## Si(100) covered by PtGa2
ML-r²SCAN with HSE06 band edges results
remark: this method failed a lab check
electron injection barrier: 0.72 eV

## ZnO(10-10) covered by Sc5Si3
ML-r²SCAN with HSE06 band edges results
remark: this method failed a lab check
electron injection barrier: -0.25 eV

## CdS(10-10) covered by ScPd
ML-r²SCAN with HSE06 band edges results
remark: this method failed a lab check
electron injection barrier: -0.04 eV

## VNi2Ga on 3C-SiC(001)
ML-r²SCAN with HSE06 band edges results
remark: this method failed a lab check
electron injection barrier: 0.54 eV

## NiGa on AlSb(110)
ML-r²SCAN with HSE06 band edges results
remark: this method failed a lab check
electron injection barrier: 0.91 eV

## AlP(001) covered by NbRh3
ML-r²SCAN with HSE06 band edges results
remark: this method failed a lab check
electron injection barrier: 0.72 eV

## AlGaN2(000-1) covered by ScPt3
ML-r²SCAN with HSE06 band edges results
remark: this method failed a lab check
electron injection barrier: 1.76 eV

## AlGaN2(10-10) covered by Hf5Si3
ML-r²SCAN with HSE06 band edges results
remark: this method failed a lab check
electron injection barrier: 1.45 eV

## La2Sb on GaAs(001)
ML-r²SCAN with HSE06 band edges results
remark: this method failed a lab check
electron injection barrier: 0.24 eV

## Ga2AsSb(110) covered by IrSn2
ML-r²SCAN with HSE06 band edges results
remark: this method failed a lab check
electron injection barrier: 0.22 eV

## 3C-SiC(100) covered by MoIr3
ML-r²SCAN with HSE06 band edges results
remark: this method failed a lab check
electron injection barrier: 0.76 eV

## ZnSe(110) covered by Ti2Pd
ML-r²SCAN with HSE06 band edges results
remark: this method failed a lab check
electron injection barrier: 0.54 eV

## ZnO(000-1) covered by AuAl2
ML-r²SCAN with HSE06 band edges results
remark: this method failed a lab check
electron injection barrier: 0.21 eV

## AlGaN2(0001) covered by NiGe
ML-r²SCAN with HSE06 band edges results
remark: this method failed a lab check
electron injection barrier: 1.97 eV

## β-Ga2O3(100) covered by ScPd3
ML-r²SCAN with HSE06 band edges results
remark: this method failed a lab check
electron injection barrier: 0.28 eV

## Si(100) covered by MoAl5
ML-r²SCAN with HSE06 band edges results
remark: this method failed a lab check
electron injection barrier: 0.46 eV

## Rh2Si on GaN(10-10)
ML-r²SCAN with HSE06 band edges results
remark: this method failed a lab check
electron injection barrier: 1.16 eV

## SiGe(100) covered by Nb3Se4
ML-r²SCAN with HSE06 band edges results
remark: this method failed a lab check
electron injection barrier: 0.64 eV

## Ta5Si3 on AlN(10-10)
ML-r²SCAN with HSE06 band edges results
remark: this method failed a lab check
electron injection barrier: 2.50 eV

## HfB2 on H-terminated diamond(001)
ML-r²SCAN with HSE06 band edges results
remark: this method failed a lab check
electron injection barrier: 4.87 eV

## SiGe(110) covered by Cd
ML-r²SCAN with HSE06 band edges results
remark: this method failed a lab check
electron injection barrier: 0.86 eV

## Si(111) covered by IrO2
ML-r²SCAN with HSE06 band edges results
remark: this method failed a lab check
electron injection barrier: 0.47 eV

## GaAs(100) covered by RuZn3
ML-r²SCAN with HSE06 band edges results
remark: this method failed a lab check
electron injection barrier: 0.60 eV

## FeAl on ZnO(10-10)
ML-r²SCAN with HSE06 band edges results
remark: this method failed a lab check
electron injection barrier: -0.32 eV

## H-terminated diamond(111) covered by ZrBi
ML-r²SCAN with HSE06 band edges results
remark: this method failed a lab check
electron injection barrier: 4.78 eV

## diamond(110) covered by PtTe2
ML-r²SCAN with HSE06 band edges results
remark: this method failed a lab check
electron injection barrier: 3.87 eV

## LaTe on Si(001), with segregated Pt
ML-r²SCAN with HSE06 band edges results
remark: this method failed a lab check
electron injection barrier: 0.45 eV

## diamond(111) covered by W5Si3
ML-r²SCAN with HSE06 band edges results
remark: this method failed a lab check
electron injection barrier: 4.36 eV

## GaN(000-1) covered by NiSb
ML-r²SCAN with HSE06 band edges results
remark: this method failed a lab check
electron injection barrier: 1.17 eV

## Pt5Ga3 on ZnO(10-10)
ML-r²SCAN with HSE06 band edges results
remark: this method failed a lab check
electron injection barrier: 0.05 eV

## TiGa3 on 4H-SiC(000-1)
ML-r²SCAN with HSE06 band edges results
remark: this method failed a lab check
electron injection barrier: 1.54 eV

## ZnO(10-10) covered by CoSi
ML-r²SCAN with HSE06 band edges results
remark: this method failed a lab check
electron injection barrier: -0.11 eV